{"compound": "CuAu(101)/PtCoO2(01−12)", "method": "ML-r²SCAN+rVV10", "remark": "this method failed a lab check", "W_sep [J m⁻²]": 1.87}
{"compound": "tantalum(110)/cobalt disilicide (111)", "method": "ML-r²SCAN+rVV10", "remark": "this method failed a lab check", "W_sep [J m⁻²]": 4.54}
{"compound": "Pt3Sn(111) on Si3N4(0001) (β-silicon nitride structure)", "method": "ML-r²SCAN+rVV10", "remark": "this method failed a lab check", "W_sep [J m⁻²]": 1.98}
{"compound": "CuPd(110)/strontium fluoride (111)", "method": "ML-r²SCAN+rVV10", "remark": "this method failed a lab check", "W_sep [J m⁻²]": 0.56}
{"compound": "gallium(010)/lanthanum scandate (010)", "method": "ML-r²SCAN+rVV10", "remark": "this method failed a lab check", "W_sep [J m⁻²]": 1.34}
{"compound": "cobalt aluminide (110)/sodium tantalate (010)", "method": "ML-r²SCAN+rVV10", "remark": "this method failed a lab check", "W_sep [J m⁻²]": 0.63}
{"compound": "Cu3Au(111) on Y2Si2O7(110) (thortveitite structure)", "method": "ML-r²SCAN+rVV10", "remark": "this method failed a lab check", "W_sep [J m⁻²]": 0.85}
{"compound": "cerium(001)/potassium bromide (110)", "method": "ML-r²SCAN+rVV10", "remark": "this method failed a lab check", "W_sep [J m⁻²]": 0.45}
{"compound": "Au(001) on TiSi(110) (FeB structure)", "method": "ML-r²SCAN+rVV10", "remark": "this method failed a lab check", "W_sep [J m⁻²]": 2.58}
{"compound": "niobium(110)/niobium pentoxide (111)", "method": "ML-r²SCAN+rVV10", "remark": "this method failed a lab check", "W_sep [J m⁻²]": 2.68}
{"compound": "molybdenum(110)/Sr-ended strontium molybdate(IV) (001)", "method": "ML-r²SCAN+rVV10", "remark": "this method failed a lab check", "W_sep [J m⁻²]": 1.36}
{"compound": "silver(111)/sodium fluoride (001)", "method": "ML-r²SCAN+rVV10", "remark": "this method failed a lab check", "W_sep [J m⁻²]": 0.36}